In0.0625Al0.25Ga0.6875N/Al0.9375In0.0625N on GaN(0001) was studied in ML-HSE06+SOC (remark: this method failed a lab check), where its VBO (In0.0625Al0.25Ga0.6875N − In0.0625Al0.9375N) equals 0.42 eV.
Within ML-HSE06+SOC, AlP/Ga0.125Al0.875As on Ge(001) (remark: this method failed a lab check) is found to have a VBO (AlP − Al0.875Ga0.125As) of -0.39 eV.
GaAs0.125P0.625Sb0.25/AlP0.3125As0.6875 on GaAs(110) was studied in ML-HSE06+SOC (remark: this method failed a lab check), where its VBO (GaAs0.125P0.625Sb0.25 − AlAs0.6875P0.3125) equals 0.77 eV.
Within ML-HSE06+SOC, Al0.0625Ga0.9375As0.125Sb0.875/Zn0.4375Hg0.5625Te on CdSe0.6875Te0.3125(001) (remark: this method failed a lab check) is found to have a VBO (Al0.0625Ga0.9375As0.125Sb0.875 − Hg0.5625Zn0.4375Te) of 0.32 eV.
Zn0.5625Mg0.4375S0.8125Se0.1875/GaP on Al0.0625Ga0.9375P(001) was studied in ML-HSE06+SOC (remark: this method failed a lab check), where its VBO (Zn0.5625Mg0.4375S0.8125Se0.1875 − GaP) equals -1.19 eV.
Within ML-HSE06+SOC, GaP/Ga0.875In0.125P on InAs(001) (remark: this method failed a lab check) is found to have a VBO (GaP − In0.125Ga0.875P) of 0.05 eV.
Within ML-HSE06+SOC, Hg0.3125Zn0.6875S0.3125Se0.6875/Ge on Si0.25Ge0.75(001) (remark: this method failed a lab check) is found to have a VBO (Hg0.3125Zn0.6875S0.3125Se0.6875 − Ge) of -1.14 eV.
Within ML-HSE06+SOC, Al0.9375Ga0.0625As/AlAs0.5Sb0.5 on InP(001) (remark: this method failed a lab check) is found to have a VBO (Al0.9375Ga0.0625As − AlAs0.5Sb0.5) of -0.34 eV.
In0.25Al0.4375Ga0.3125N/In0.25Ga0.75N on GaN(0001) was studied in ML-HSE06+SOC (remark: this method failed a lab check), where its VBO (In0.25Al0.4375Ga0.3125N − In0.25Ga0.75N) equals -0.27 eV.
InAs0.125P0.5625Sb0.3125/InAs0.25P0.4375Sb0.3125 on GaSb(110) was studied in ML-HSE06+SOC (remark: this method failed a lab check), where its VBO (InAs0.125P0.5625Sb0.3125 − InAs0.25P0.4375Sb0.3125) equals -0.04 eV.
Within ML-HSE06+SOC, GaAs/In0.75Al0.25As0.625P0.375 on AlAs(110) (remark: this method failed a lab check) is found to have a VBO (GaAs − In0.75Al0.25As0.625P0.375) of 0.03 eV.
Within ML-HSE06+SOC, In0.8125Ga0.1875As0.375P0.625/Ga0.3125Al0.6875As on GaAs(001) (remark: this method failed a lab check) is found to have a VBO (In0.8125Ga0.1875As0.375P0.625 − Al0.6875Ga0.3125As) of 0.29 eV.
Within ML-HSE06+SOC, Mg0.75Hg0.25S/Ga0.1875Al0.8125As on GaAs(001) (remark: this method failed a lab check) is found to have a VBO (Hg0.25Mg0.75S − Al0.8125Ga0.1875As) of -1.46 eV.
Hg0.3125Zn0.625Cd0.0625S0.625Se0.375/InP on GaAs(110) was studied in ML-HSE06+SOC (remark: this method failed a lab check), where its VBO (Hg0.3125Zn0.625Cd0.0625S0.625Se0.375 − InP) equals -0.63 eV.
Within ML-HSE06+SOC, Al0.875Ga0.125As0.625P0.375/GaP on GaAs(001) (remark: this method failed a lab check) is found to have a VBO (Al0.875Ga0.125As0.625P0.375 − GaP) of -0.34 eV.
GaSb/AlSb0.75As0.25 on In0.1875Al0.8125Sb(001) was studied in ML-HSE06+SOC (remark: this method failed a lab check), where its VBO (GaSb − AlAs0.25Sb0.75) equals 0.50 eV.
Within ML-HSE06+SOC, InSb0.125As0.875/InP0.875As0.125 on In0.25Ga0.75Sb(001) (remark: this method failed a lab check) is found to have a VBO (InAs0.875Sb0.125 − InAs0.125P0.875) of 0.23 eV.
Within ML-HSE06+SOC, In0.75Al0.25As0.875Sb0.125/Al0.875In0.125As on InAs(001) (remark: this method failed a lab check) is found to have a VBO (In0.75Al0.25As0.875Sb0.125 − In0.125Al0.875As) of 0.19 eV.
In0.625Ga0.375As0.5625P0.4375/InSb0.6875As0.3125 on GaAs(001) was studied in ML-HSE06+SOC (remark: this method failed a lab check), where its VBO (In0.625Ga0.375As0.5625P0.4375 − InAs0.3125Sb0.6875) equals -1.17 eV.
Ga0.3125In0.6875P/GaSb0.125As0.875 on GaAs(001) was studied in ML-HSE06+SOC (remark: this method failed a lab check), where its VBO (In0.6875Ga0.3125P − GaAs0.875Sb0.125) equals -0.60 eV.
Al0.5In0.5As/InAs on In0.6875Ga0.3125As(001) was studied in ML-HSE06+SOC (remark: this method failed a lab check), where its VBO (In0.5Al0.5As − InAs) equals -0.32 eV.
MgSe0.5S0.5/Ge0.53125Si0.46875 on Si0.625Ge0.375(001) was studied in ML-HSE06+SOC (remark: this method failed a lab check), where its VBO (MgS0.5Se0.5 − Si0.46875Ge0.53125) equals -2.05 eV.
In0.375Ga0.625As0.5Sb0.5/GaSb on InAs0.3125Sb0.6875(001) was studied in ML-HSE06+SOC (remark: this method failed a lab check), where its VBO (In0.375Ga0.625As0.5Sb0.5 − GaSb) equals -0.11 eV.
AlP0.4375As0.5625/In0.0625Al0.9375As0.5625P0.4375 on GaAs(001) was studied in ML-HSE06+SOC (remark: this method failed a lab check), where its VBO (AlAs0.5625P0.4375 − In0.0625Al0.9375As0.5625P0.4375) equals -0.03 eV.
CdSe/MgS on InAs(110) was studied in ML-HSE06+SOC (remark: this method failed a lab check), where its VBO (CdSe − MgS) equals 1.13 eV.
Zn0.6875Mg0.3125O/Al0.8125In0.1875N on GaN(10−10) was studied in ML-HSE06+SOC (remark: this method failed a lab check), where its VBO (Mg0.3125Zn0.6875O − In0.1875Al0.8125N) equals 0.09 eV.
MgSe0.125S0.875/Al0.0625Ga0.9375As0.4375P0.5625 on GaAs(001) was studied in ML-HSE06+SOC (remark: this method failed a lab check), where its VBO (MgS0.875Se0.125 − Al0.0625Ga0.9375As0.4375P0.5625) equals -2.14 eV.
Zn0.5625Cd0.4375S0.25Te0.75/Zn0.5Hg0.5Te on CdTe(001) was studied in ML-HSE06+SOC (remark: this method failed a lab check), where its VBO (Zn0.5625Cd0.4375S0.25Te0.75 − Hg0.5Zn0.5Te) equals -0.24 eV.
GaP/Ge0.46875Si0.53125 on Al0.9375Ga0.0625As(001) was studied in ML-HSE06+SOC (remark: this method failed a lab check), where its VBO (GaP − Si0.53125Ge0.46875) equals -0.44 eV.
In0.875Ga0.125As/In0.375Al0.625P on InAs(110) was studied in ML-HSE06+SOC (remark: this method failed a lab check), where its VBO (In0.875Ga0.125As − In0.375Al0.625P) equals 0.35 eV.
Ga0.4375Al0.5625N/Ga0.625In0.375N on GaN(10−10) was studied in ML-HSE06+SOC (remark: this method failed a lab check), where its VBO (Al0.5625Ga0.4375N − In0.375Ga0.625N) equals -0.66 eV.
MgS/In0.3125Al0.6875As0.4375P0.5625 on InP(001) was studied in ML-HSE06+SOC (remark: this method failed a lab check), where its VBO (MgS − In0.3125Al0.6875As0.4375P0.5625) equals -1.93 eV.